# Learned estimates of DFT results for known or invented materials

When a (210)-oriented MoTiCa2O6 surface in P-1 is calculated with ML-r²SCAN+U, the γ_surf is 1.3 J m⁻².
We ran ML-r2SCAN on a (151)-oriented FeErSi4 surface in Cmmm and found that its γ_surf is 1.5 J m⁻².
When a (103)-oriented Mo2Nb2Ta surface in I4/mmm is calculated with ML-r²SCAN+rVV10, the γ_surf is 3.2 J m⁻².
When the (001) surface of Ho2FeSiGe in C2/m is calculated with ML-r2SCAN, the γ_surf is 1.2 J m⁻².
When a (010)-oriented TaAmRa2GeO8 surface in P-1 is calculated with ML-r2SCAN, the γ_surf is 0.7 J m⁻².
We ran ML-r2SCAN on a (210)-oriented AlBaNOF6 surface in P-1 and found that its γ_surf is 0.4 J m⁻².
When a (100)-oriented Ba4S4Ge19 surface in I-43m is calculated with ML-r2SCAN, the γ_surf is 0.7 J m⁻².
We ran ML-r2SCAN on a (001)-oriented Ti9Ba7GeO27 surface in P2_12_12_1 and found that its γ_surf is 1.0 J m⁻².